Predictions of a model fitted to DFT for known or invented materials

Sc6Mg2C in Fm-3m, (110) surface
functional: ML-DFT-r2SCAN
workfunction: 3.4 eV

Ni7Ge(111) slab in Fm-3m
functional: ML-DFT-r2SCAN
workfunction: 4.9 eV